Machine-learning estimates, not calculations

According to ML-estimated r²SCAN+rVV10, C2/m TaSb2(20-1) on Pna21 BeSiN2(100) (remark: this method failed a lab check: work of separation) has a separation work of 1.48 J m-2.

According to ML-estimated r²SCAN+rVV10, Fe<sub>3</sub>Al (100) (Fm-3m) on top of PtGeSe (010) (Pca2<sub>1</sub>) (remark: this method failed a lab check: work of separation) has a separation work of 2.37 J m-2.

According to ML-estimated r²SCAN+rVV10, R-3m Ba2NF(01-12) on C2/m As2Te3(100) has a separation work of 0.83 J m-2.

According to ML-estimated r²SCAN+rVV10, Ti<sub>5</sub>Al<sub>2</sub>C<sub>3</sub> (0001) (R-3m) on top of K<sub>3</sub>Bi (10-10) (P6<sub>3</sub>/mmc) (remark: this method failed a lab check: work of separation) has a separation work of 0.96 J m-2.

According to ML-estimated r²SCAN+rVV10, YP (100) (Fm-3m) on top of Ag<sub>2</sub>F (10-10) (P-3m1) has a separation work of 1.79 J m-2.

At the ML-estimated r²SCAN+rVV10 level, P6/mmm SrPd5(10-10) on Fm-3m CaF2(111) (remark: this method failed a lab check: work of separation) shows a separation work of 0.61 J m-2.

According to ML-estimated r²SCAN+rVV10, Sn (100) (I4<sub>1</sub>/amd) on top of CdAs<sub>2</sub> (110) (I4<sub>1</sub>22) (remark: this method failed a lab check: work of separation) has a separation work of 0.81 J m-2.

According to ML-estimated r²SCAN+rVV10, P63/mmc Dy(10-10) on I4/mcm Hf2Ge(112) has a separation work of 2.78 J m-2.

According to ML-estimated r²SCAN+rVV10, IrGe<sub>4</sub> (10-11) (P3<sub>1</sub>21) on top of Cu<sub>2</sub>CdSiTe<sub>4</sub> (001) (I-42m) (remark: this method failed a lab check: work of separation) has a separation work of 0.78 J m-2.

According to ML-estimated r²SCAN+rVV10, P42/mnm MoO2(100) on Cmcm SrSn(010) has a separation work of 1.51 J m-2.

According to ML-estimated r²SCAN+rVV10, P63/mmc Re(10-11) on P6/mmm HfB2(11-20) has a separation work of 5.29 J m-2.

According to ML-estimated r²SCAN+rVV10, P63/mmc NiSb(10-10) on P4/mmm MnIr(110) has a separation work of 2.57 J m-2.

According to ML-estimated r²SCAN+rVV10, KNbO<sub>3</sub> (100) (Amm2) on top of CoO (100) (Fm-3m) has a separation work of 0.64 J m-2.

According to ML-estimated r²SCAN+rVV10, P63/mmc Nb2GaC(0001) on I4/mcm TiSb2(101) has a separation work of 3.52 J m-2.

According to ML-estimated r²SCAN+rVV10, YB<sub>4</sub> (110) (P4/mbm) on top of PbTiO<sub>3</sub> (100) (Pm-3m) (remark: this method failed a lab check: work of separation) has a separation work of 2.77 J m-2.

According to ML-estimated r²SCAN+rVV10, YPt<sub>3</sub> (100) (Pm-3m) on top of Cu (111) (Fm-3m) has a separation work of 3.66 J m-2.

According to ML-estimated r²SCAN+rVV10, LaMg<sub>2</sub> (111) (Fd-3m) on top of TaN (10-10) (P-6m2) has a separation work of 2.35 J m-2.

At the ML-estimated r²SCAN+rVV10 level, TaRu (101) (P4/mmm) on top of Sc<sub>2</sub>Si<sub>2</sub>O<sub>7</sub> (010) (C2/m) (remark: this method failed a lab check: work of separation) shows a separation work of 1.79 J m-2.

According to ML-estimated r²SCAN+rVV10, ThGe (100) (Fm-3m) on top of TiNiSn (100) (F-43m) (remark: this method failed a lab check: work of separation) has a separation work of 2.85 J m-2.

According to ML-estimated r²SCAN+rVV10, InGaN<sub>2</sub> (100) (Pmc2<sub>1</sub>) [wurtzite (11-20)] on top of Ba<sub>3</sub>P<sub>4</sub> (010) (Fdd2) has a separation work of 1 J m-2.

According to ML-estimated r²SCAN+rVV10, PtGe (001) (Pnma) on top of Ba<sub>3</sub>SnO (100) (Pm-3m) has a separation work of 1.76 J m-2.

According to ML-estimated r²SCAN+rVV10, Y<sub>2</sub>C (0001) (R-3m) on top of PrN (100) (Fm-3m) (remark: this method failed a lab check: work of separation) has a separation work of 1.37 J m-2.

According to ML-estimated r²SCAN+rVV10, P6222 TaGe2(10-11) on Fd-3m LiGa(111) has a separation work of 1.53 J m-2.

At the ML-estimated r²SCAN+rVV10 level, YGe<sub>3</sub> (010) (Cmcm) on top of Zr<sub>3</sub>Te (100) (I-4) shows a separation work of 3.05 J m-2.

At the ML-estimated r²SCAN+rVV10 level, Hf<sub>2</sub>Si (001) (I4/mcm) on top of PrCd (111) (Pm-3m) shows a separation work of 2.58 J m-2.

At the ML-estimated r²SCAN+rVV10 level, PtGe<sub>2</sub> (110) (Pnnm) on top of AuI (001) (P4<sub>2</sub>/ncm) (remark: this method failed a lab check: work of separation) shows a separation work of 0.27 J m-2.

According to ML-estimated r²SCAN+rVV10, Pd<sub>7</sub>Se<sub>4</sub> (100) (P2<sub>1</sub>2<sub>1</sub>2) on top of BaSb<sub>2</sub>O<sub>6</sub> (10-12) (P-31m) (remark: this method failed a lab check: work of separation) has a separation work of 1 J m-2.

According to ML-estimated r²SCAN+rVV10, Pd (100) (Fm-3m) on top of ScF<sub>3</sub> (100) (Pm-3m) (remark: this method failed a lab check: work of separation) has a separation work of 0.55 J m-2.

At the ML-estimated r²SCAN+rVV10 level, NiSi<sub>2</sub> (110) (Fm-3m) on top of Nb<sub>3</sub>Pt (110) (Pm-3n) shows a separation work of 4.64 J m-2.

At the ML-estimated r²SCAN+rVV10 level, AlTi<sub>4</sub>N<sub>3</sub> (0001) (P6<sub>3</sub>/mmc) on top of Ti<sub>3</sub>AlN (110) (Pm-3m) shows a separation work of 3.99 J m-2.

At the ML-estimated r²SCAN+rVV10 level, the Co (0001)/Ta<sub>2</sub>O<sub>5</sub> (110) interface (remark: this method failed a lab check: a work of adhesion's change between two substrates) shows an ideal work of separation (W<sub>sep</sub>) of 1.24 J m-2.

According to ML-estimated r²SCAN+rVV10, the Ce (001)/TiSi (001) interface (remark: this method has passed no lab check, and failed one on pairs that react) has an ideal work of separation (W<sub>sep</sub>) of 2.71 J m-2.